Fm-3m LaTe(100) on top of F-43m InP(110) by ML-r2SCAN+rVV10 with HSE06 band edges (remark: this method failed a lab check) => electron barrier 0.26 eV
Fm-3m Al(100) on top of Pna21 ZnSiN2(100) by ML-r2SCAN+rVV10 with HSE06 band edges (remark: this method failed a lab check) => electron barrier 1.99 eV
Pm-3m YPt3(110) on top of I41/amd TbAsO4(100) by ML-r2SCAN+rVV10 with HSE06 band edges (remark: this method failed a lab check; 4f levels left out) => electron barrier 1.67 eV
Pm-3m ThTe(110) on top of I4/mmm CaO2(001) by ML-r2SCAN+rVV10 with HSE06 band edges (remark: this method failed a lab check) => electron barrier 2.21 eV